At the ML model of a learned potential level, amorphous SiSrLaOx (Si:Sr:La = 76:14:10) shows a density of 2.98 g/cm3.
At the ML model of a learned potential level, amorphous Si-Sr-Ta-O-N (cation ratio Si:Sr:Ta = 44:34:22, N/(N+O) = 0.37) shows a density of 4.70 g/cm3.